These calculated values have been blurred a little, so none is exact.

Entry for interstitial bromine (Br_{i}) diffusion in monoclinic alumina (Al2O3) (#12, θ-phase, singly positive): approximate r2SCAN migration barrier ΔEm in all three dimensions (upper limit) = about 2.80 eV.
The approximate r2SCAN value of the 3D migration energy barrier Em for interstitial carbon (C_{i}) diffusion in cubic zinc selenide (ZnSe) (#216, zinc-blende, net charge 0, unpaired electrons: 2) (remark: If the spin changes on the way, to 0 unpaired electrons, the barrier in r2SCAN could be as low as 0.99 eV; If the spin changes on the way, to 0 unpaired electrons, the barrier in HSE06 could be as low as 0.88 eV; In r2SCAN, in the smaller cell, this record's own spin lies at only 0.86 eV at the highest saddle of the path with 0 unpaired electrons) is 1.4 eV.
This section concerns Al0.9375Ga0.0625As0.75Sb0.25/In0.375Ga0.625As0.5625Sb0.4375 on InP(001), whose electron barrier from the first layer into the second layer in approximate HSE06 + spin-orbit coupling is -0.53 eV.
If approximate HSE06 is used for Bi substituting for Ge or Si at the Ge/Si(001) heterointerface (1.69 x 10^14 cm^-2), the resulting substitutional impurity energy in the bulk of the germanium, referenced to the principal interfacial site is 0.1 eV.
System: Hf on Al's site next to Si on Al's site in rhombohedral LaAlO3 (R-3c); functional: approximate HSE06; E_bind (isolated defects minus complex) for neutral pair from neutral constituents: about 0.29 eV.
Q: What is the approximate HSE06 E_bind (isolated defects minus complex) for neutral pair from neutral constituents for C on S's site next to a vacancy of W in 2H-WS2 (P63/mmc)? A: about 1.18 eV.
Estimated shift in band alignment of InAs with respect to GaSb for Cl as an interstitial at the interface of InAs on GaSb(001) (1.33×10¹⁴ per cm²) (approximate HSE06): about 0.17 eV.
According to approximate r2SCAN, the dopant energy at the interface relative to that in bulk GaAs for Sc_Ga or Sc_In at the In0.5Ga0.5P/GaAs(001) interface (1.56 x 10^14 cm^-2) equals about -0.37 eV.
In the case of the AlSb/GaAs0.125Sb0.875 heterojunction, (001) orientation, at the in-plane lattice constant of GaSb, the electron barrier from the first layer into the second layer from approximate HSE06 + spin-orbit coupling is about -0.53 eV.
Based on approximate r2SCAN+rVV10 with HSE06 band edges, the electron barrier from the bottom layer into the top layer for a vertical PtSeTe/WSi2N4 heterostructure of monolayers is estimated at about -0.82 eV.
Here the metastable (1−/2−) defect level above the top of the valence band for S on O's site next to Sn on Hf's site in monoclinic HfO2 (P21/c) (remark: a level of S_O–Sn_Hf may be missing) is given by approximate HSE06 as 4.1 eV.
For reference, the approximate HSE06 (1+/0) defect level below the bottom of the conduction band for the (Hf_{In}–N_{O}) defect complex in c-indium oxide is 0.91 eV.
Within approximate HSE06, the E_bind (isolated defects minus complex) for neutral pair from neutral constituents for Sc on Hf's site next to interstitial Cu in monoclinic HfO2 (P21/c) comes to about 5.03 eV.
For the work of separation per unit area for the hexagonal NbN(10-10)/ZrCoBi(110) interface (remark: this method failed a lab check: work of separation), the approximate r2SCAN+rVV10 value is 1.57 J m-2.
The ΔΦBn that approximate r2SCAN (VASP, relaxed, spin orbit: False) assigns to Sb_Si at the a-Ti0.62(Si,Ge)0.38/Si0.5Ge0.5 interface (sample 1, layer 1, site 4, nearest neighbors: 2 Ti, 3 Ge) is about -0.17 eV.
Estimated 3D migration energy barrier Em for migration of the Be_{Ga}–V_{Ga} pair in cubic gallium antimonide (GaSb) (#216, zinc-blende, net charge -4) (remark: The guest and the vacancy have formal charges of one sign, so they may repel, and be kept together only by the definition) (approximate HSE06): about 1.56 eV.
Evaluating the p-SBH for monolayer ZrSe2 on VS2 (remark: this method failed a lab check: a barrier's change between two contacts, against spectra) with approximate r2SCAN+rVV10 with HSE06 band edges gives 0.69 eV.
For interstitial chromium (Cr_{i}) diffusion in cubic gallium phosphide (GaP) (#216, zinc-blende, singly positive, unpaired electrons: 5), the 3D migration energy barrier Em expected from approximate HSE06 is 0.46 eV.
